Estimates only: a machine-learned model predicted what each named method would give, and no value below is a calculation or measurement. Some random noise has been added.

What does ML-estimated DFT (r2SCAN) give for the segregation energy per atom (most stable interface position minus a position inside the semiconductor) of interstitial C at the interface between YGa6 and Ge(100) (remark: an idealized interface)? -1.90 eV.
Result for interstitial Ni at the buried interface of Zr (hcp)-covered Si(111) (remark: an idealized interface), ML-estimated DFT (r2SCAN) level, interfacial segregation energy: about -1.5 eV.
Within ML-estimated DFT (r2SCAN), the energy of segregation (dopant at the optimal interface site minus dopant in the semiconductor) for Be on the Si sublattice at the junction of amorphous ScTaO4 and SiGe(100) (remark: an idealized interface; a learned potential made the glass) comes to -0.5 eV.
What does ML-estimated DFT (r2SCAN) give for the interface segregation energy (lowest-energy interface site minus semiconductor bulk site) of P occupying one Si site at the SiGe(100) face beneath a layer of amorphous Hf0.7Al0.3O1.59N0.18 (remark: an idealized interface; a learned potential made the glass)? -0.2 eV.
We consider the Au interstitial at the interface between Ni3Sn4 and Si(100) (remark: an idealized interface), for which the ML-estimated DFT (r2SCAN) interface segregation energy (lowest-energy interface site minus semiconductor bulk site) is -2.6 eV.
The entry for an interface between Mo3Ge and Ge(110) containing Li at an interstitial site (remark: an idealized interface) records the ML-estimated DFT (r2SCAN) segregation energy (negative when the best interface site is more stable than a site inside the semiconductor) as about -1.1 eV.
Q: What is the ML-estimated DFT (r2SCAN) interface segregation energy (referenced to the dopant inside the semiconductor, negative if the best interface site attracts it) for one Zn atom in an interstitial position where HfW2 meets Si(110) (remark: an idealized interface)? A: -1.76 eV.
The predicted dopant segregation energy (positive if the dopant prefers the semiconductor interior to every interface site) for a single Al atom replacing Ge sitting between the Pd film and the Ge(100) surface (remark: an idealized interface), using ML-estimated DFT (r2SCAN), is about -0.9 eV.
The predicted segregation energy (negative when the best interface site is more stable than a site inside the semiconductor) for C on the Si sublattice where LaCu2 meets Si(100) (remark: an idealized interface), using ML-estimated DFT (r2SCAN), is about -0.88 eV.
Modelling the BaGe6 (relaxed from COD 4341768)/Si(110) heterointerface hosting Zr at an interstitial site (remark: an idealized interface) with ML-estimated DFT (r2SCAN), one finds that the segregation energy (final minus initial energy as the dopant leaves the semiconductor interior for the best interface site) is -1.5 eV.
For the dopant segregation energy (best interface site relative to the semiconductor interior, negative if the interface is preferred) for one Sc atom in an interstitial position at an interface site in the Nb3Ge (A15)/Ge(110) stack (remark: an idealized interface), the ML-estimated DFT (r2SCAN) value is -3.0 eV.
Evaluating the segregation energy (minimum dopant energy over interface sites minus its energy within the semiconductor) for substitutional C located at the Ge(110)/AuGa (relaxed from COD 9008926) boundary (remark: an idealized interface) with ML-estimated DFT (r2SCAN) gives -0.87 eV.
The ML-estimated DFT (r2SCAN) functional places the bulk-to-interface transfer energy (dopant energy at the best interface site minus that in the semiconductor) for the Sb-on-Si substitution at the plane of contact between HfSi2 (C49) and SiGe(100) (remark: an idealized interface) at -1.20 eV.
